# Values estimated by a neural network (not calculations)

When the GaP/Al0.375Ga0.625P interface, coherently strained to (001)-oriented GaAs is calculated with ML-HSE06 + SOC (remark: this method failed a lab check), the hole barrier from GaP into Al0.375Ga0.625P is 0.2 eV.

When ScMn2O4 (C2/c) is calculated with ML-r2SCAN, the electron effective mass m* is 3 m_0.